Neural-network predictions.

compound; space group; system; method; defect formation energy [eV]
monoclinic yttrium copper carbide (Y₆Cu₂C); P2₁/c, no. 14; neutral V_C center, C-rich conditions; ML-DFT-r2SCAN; 1.35
tetragonal copper nickel oxide (Cu₂NiO₃); I4/mmm, no. 139; neutral V_O center, O-rich conditions; ML-DFT-r2SCAN; 2.33
orthorhombic rubidium tantalum tungsten oxide (RbTaWO₆); Pnma, no. 62; neutral V_Ta center, Ta-rich conditions; ML-DFT-r2SCAN; 15.42
Cs2TiMo2SO12; C2/m; neutral O vacancy, O-rich; ML-DFT-HSE06; 2.53
tetragonal magnesium cadmium nickel oxide (Mg₃₀CdNiO₃₂); P4/mmm, no. 123; neutral V_Mg center, Mg-rich conditions; ML-DFT-r2SCAN; 7.14
tetragonal ordered ZnSn₀.₅Si₀.₅As₂; I4̄, no. 82; neutral V_Zn center, Zn-rich conditions; ML-DFT-r2SCAN; 2.45
tetragonal YFe₁₁Ga intermetallic; P4/nmm, no. 129; neutral V_Ga center, Ga-rich conditions; ML-DFT-PBEsol; 2.57
triclinic calcium zirconium fluoride (Ca₂ZrF₈); P1, no. 1; neutral V_F center, F-rich conditions; ML-DFT-r2SCAN; 6.15
trigonal Pt₂CuAl₃ intermetallic; P3̄m1, no. 164; neutral V_Cu center, Cu-rich conditions; ML-DFT-r2SCAN; -0.17
orthorhombic Pr₃Ni₆Sn₅ intermetallic; Immm, no. 71; neutral V_Ni center, Ni-rich conditions; ML-DFT-r2SCAN; 0.42
monoclinic silver mercury sulfide (AgHgS); C2/m, no. 12; neutral V_S center, S-rich conditions; ML-r2SCAN+rVV10; 1.40
BaNiRhSn2; P4/nmm; neutral Sn vacancy, Sn-rich; ML-DFT-r2SCAN; 2.03
orthorhombic scandium vanadium oxide (ScVO₄); Pnc2, no. 30; neutral Vac_Sc center, Sc-rich conditions; ML-DFT-r2SCAN; 13.00
Co2TaGe; Fm-3m; neutral Co vacancy, Co-rich; ML-DFT-r2SCAN; 0.20
hexagonal praseodymium nickel phosphide (PrNiP); P6₃/mmc, no. 194; neutral V_Pr center, Pr-rich conditions; ML-DFT-r2SCAN; 4.34
rhombohedral K₂Fe(SeO₃)₂; R3̄m, no. 166; neutral V_O center, O-rich conditions; ML-r2SCAN+U; 2.86
orthorhombic barium platinum oxide (Ba₂PtO₅); Pnma, no. 62; neutral V_Ba center, Ba-rich conditions; ML-DFT-r2SCAN; 8.23
rhombohedral cadmium platinum selenide (CdPt₂Se₃); R3m, no. 160; neutral V_Se center, Se-rich conditions; ML-r2SCAN+rVV10; 2.53
triclinic La₂Cr₂NiSn₃Pd₇; P1, no. 1; neutral V_Pd center, Pd-rich conditions; ML-DFT-r2SCAN; 0.94
cubic ScPd₂Al intermetallic; Fm3̄m, no. 225; neutral V_Al center, Al-rich conditions; ML-DFT-r2SCAN; 2.59
MgInGaO4; R3m; neutral O vacancy, O-rich; ML-DFT-HSE06; 4.59
Ca6Zn9Hg5S20; P-43m; neutral Zn vacancy, Zn-rich; ML-DFT-r2SCAN; 3.62
rhombohedral bismuth mercury telluride (Bi₂HgTe₄); R3̄m, no. 166; neutral V_Bi center, Bi-rich conditions; ML-DFT-r2SCAN; 1.89
orthorhombic nickel palladium phosphide (Ni₂PdP); Cmcm, no. 63; neutral V_Ni center, Ni-rich conditions; ML-DFT-r2SCAN; 0.83
triclinic calcium lead zirconium oxide (CaPbZr₂O₆); P1, no. 1; neutral V_O center, O-rich conditions; ML-r2SCAN+rVV10; 5.85
D03 LaMg₃; -; neutral V_La center, La-rich conditions; ML-DFT-r2SCAN; 1.62
HfOS; P213; neutral Hf vacancy, Hf-rich; ML-DFT-r2SCAN; 11.95
rhombohedral Na₂Ba₂Zn₁₅ intermetallic; R3̄m, no. 166; neutral V_Zn center, Zn-rich conditions; ML-r2SCAN+rVV10; 0.54
Sc4Ga3Ag8RhSe8O8; P-1; neutral Ag vacancy, Ag-rich; ML-DFT-r2SCAN; 0.15
orthorhombic calcium lead sulfide (CaPb₂S₃); Immm, no. 71; neutral V_S center, S-rich conditions; ML-r2SCAN+rVV10; 3.21
monoclinic CsSi₃P₂; C2, no. 5; neutral V_Cs center, Cs-rich conditions; ML-DFT-r2SCAN; 2.50
Er(OH)Se; Pnma; neutral O vacancy, O-rich; ML-DFT-r2SCAN; 5.01